Learned estimates of DFT results for known or invented materials (not simulated directly)

Formula  Functional  Mass per unit volume [g/cm3]
amorphous Si80Mn11La9 oxide  an ML model of a learned potential  2.66
glassy La–Al–Ta–O (14.2 at.% La, 13.5 at.% Al, 8.8 at.% Ta and 63.5 at.% O)  an ML model of a learned potential  5.85